Estimates, from a fitted model

For each compound: ML-estimated fundamental band gap [eV]; ML-estimated volume per atom [Å³]; ML-estimated Debye temperature Θ_D [K]; ML-estimated enthalpy of formation ΔH_f [eV atom⁻¹]
DySb2H15N5F4 | 3.83 10.82 254 -0.85
CeCuF4 | 3.86 13.89 312 -3.43
RbNi2B3O7 | 3.60 11.72 458 -2.19
Tl(AuS)2 (I41/amd) | 1.66 23.5 113 -0.18
NiIn2SeS3 | 1.11 22.0 218 -0.65
Ho0.71Tm0.29VO4 | 3.64 13.19 419 -3.17
CaMo0.17W0.83O4 | 4.42 12.98 345 -2.76
Mg0.8Ga0.1P0.2S0.9 | 2.93 19.91 398 -1.35
Ti0.81Se0.19V2O7 | 2.28 14.77 420 -2.45
K13Pd2Sm3Cl30 | 1.90 29.4 186 -2.03
As0.08P0.92 | 0.46 20.2 305 -0.04
Ba3ZnIrO6 | 0.82 15.51 293 -2.29
ScAgGeS4 | 2.09 21.1 271 -1.01
K2Si(AuS2)2 (P-1, #2) | 3.00 25.3 155 -0.86
Ti4CaNi3O12 | 2.25 10.07 658 -2.71
Tb2Te2Se2O13 | 3.74 14.32 297 -1.89